Crystal & Symmetry & Case & Method & Remark & Result \\
\hline
trigonal Cd6 Li3 Mn2 Te14 Y3 & P-3m1 & - & ML-DFT-HSE06 & - & estimated band-gap energy 1.76 eV \\
hexagonal Ag1 Ta1 Te2 & P-6m2 & - & ML-r2SCAN+rVV10 & - & G 25.6 GPa \\
tetragonal iridium & I4/mmm & dilute solid solution of platinum & ML-DFT-r2SCAN & - & impurity solution energy relative to its pure element 0.24 eV \\
V3Rh contact on AlGaN2 (10-10) & - & - & ML-DFT-r2SCAN & - & γ_int 1.68 J m⁻² \\
tetragonal Nb7 Zr1 & P4/mmm & (421) face & ML-DFT-r2SCAN & - & WF 3.91 eV \\
P212121 silver metasilicate (001)/R-3m AgScO2 (01-12) & - & - & ML-r2SCAN+rVV10 & this method failed a lab check & ideal work of separation 1.37 J m⁻² \\
monoclinic Cs2 Se3 Th1 & P21/m & - & ML-r2SCAN+rVV10 & - & G 13.4 GPa \\
Pd2VGa & Fm-3m & - & ML-DFT-r2SCAN & without LO-TO splitting & maximum zone-center phonon frequency (no LO-TO splitting) 197 1/cm \\
hexagonal Ni2 S6 V9 & P-62m & - & ML-DFT-HSE06 & - & estimated band-gap energy 0.00 eV \\
Al–Si–O glass (31.2 at.% Al, 7.3 at.% Si and 61.5 at.% O) & - & - & ML-DFT-HSE06 & a learned potential made the glass & estimated bandgap with tail states 5.39 eV \\
hexagonal B6 Hf1 Mg2 & P6/mmm & (11-22) face & ML-DFT-PBEsol & - & WF 3.99 eV \\
Pnma Cs2S(100) on R-3m Sb2Te2Se(0001) & - & - & ML-r2SCAN+rVV10 & this method failed a lab check & ideal work of separation 0.23 J m⁻² \\
tetragonal Cs1 Fe2 Mo1 O8 Te1 & P42nm & - & ML-DFT-HSE06 & - & estimated band-gap energy 2.18 eV \\
junction between In0.6875Al0.0625Ga0.25As and Al0.5Ga0.5As0.4375Sb0.5625 (substrate: InP(001)) & - & - & ML-HSE06 + spin-orbit coupling & this method failed a lab check & valence band step from Al0.5Ga0.5As0.4375Sb0.5625 to In0.6875Al0.0625Ga0.25As -0.23 eV \\
tetragonal ordered Cs1.5Na0.5S & P42/mnm & - & ML-r2SCAN+rVV10 & - & hole effective mass 3.3 m0 \\
R-3m Ti5Al2C3(0001) on Fm-3m MgO(100) & - & - & ML-r2SCAN+rVV10 with HSE06 band edges & this method failed a lab check & n-type SBH 2.30 eV \\
Ca6BiSb3Pb2Br4 & P-1 & - & ML-r2SCAN+rVV10 & - & estimated band-gap energy 0.67 eV \\
triclinic Ge6 Mn2 O21 W3 & P-1 & - & ML-DFT-r2SCAN & - & hole effective mass 11.7 m0 \\
orthorhombic Al8 As8 Cd1 Hg4 Se5 & Fdd2 & point defect As(Se), in the growth that favours it most & ML-r2SCAN+rVV10 with HSE06 band edges & further charges may be stable & formation energy with the Fermi level at midgap 0.55 eV \\
amorphous Fe45Co36Ta19 & - & - & ML-DFT-r2SCAN & a learned potential made the glass & density (d) 10.60 g cm⁻³ \\
Ta–Si–Nb–O glass (19.4 at.% Ta, 5.6 at.% Si, 4.4 at.% Nb and 70.6 at.% O) & - & - & ML-r2SCAN+rVV10 & a learned potential made the glass & Young's modulus 81 GPa \\
glassy CoTaB (atomic ratio Co:Ta:B = 57:21:22) & - & - & ML-DFT-r2SCAN & a learned potential made the glass & density (d) 11.24 g cm⁻³ \\
Si–Al–O–N glass (33.2 at.% Si, 7.8 at.% Al, 20.6 at.% O and 38.3 at.% N) & - & - & ML-r2SCAN with HSE06's shift & a learned potential made the glass; this method failed a lab check & estimated E_Tauc 4.97 eV \\
orthorhombic Fe7 Zr2 & Fmmm & - & ML-DFT-r2SCAN & - & electron-phonon resistivity at 300 K 33.8 micro-ohm cm \\
junction between GaAs1−xPx (x = 0.5) and InxAl1−xAs (x = 0.5625) (substrate: GaAs(001)) & - & - & ML-HSE06 + spin-orbit coupling & this method failed a lab check & conduction band step from GaAs0.5P0.5 to In0.5625Al0.4375As -0.24 eV \\
Fm-3m rubidium selenide (111)/Pm-3n niobium-germanium (111) & - & - & ML-r2SCAN+rVV10 & this method failed a lab check & ideal work of separation 1.00 J m⁻² \\
orthorhombic Cs1 S3 Y1 Zn1 & Cmcm & - & ML-DFT-r2SCAN & without LO-TO splitting & maximum zone-center phonon frequency (no LO-TO splitting) 340 1/cm \\
orthorhombic ordered K0.75Na0.25Pb & Cmcm & - & ML-DFT-r2SCAN & - & CBM effective mass 0.30 m0 \\
Al–Sr–O–N glass (40.7 at.% Al, 6.6 at.% Sr, 22.6 at.% O and 30 at.% N) & - & - & ML-r2SCAN+rVV10 & a learned potential made the glass & density (d) 3.34 g cm⁻³ \\
CaY/amorphous hafnium oxide interface & - & - & ML-DFT-r2SCAN & a learned potential made the glass; this method failed a lab check & Φ_m,eff 3.24 eV \\
junction between GaP1−xSbx (x = 0.625) and AlAs1−xPx (x = 0.875) (substrate: GaP(001)) & - & - & ML-HSE06 + spin-orbit coupling & this method failed a lab check & valence band step from AlAs0.125P0.875 to GaP0.375Sb0.625 1.87 eV \\
Fm-3m cobalt disilicide (111)/P63/mmc molybdenum diselenide (0001) & - & - & ML-r2SCAN+rVV10 with HSE06 band edges & this method failed a lab check & n-type SBH 0.92 eV \\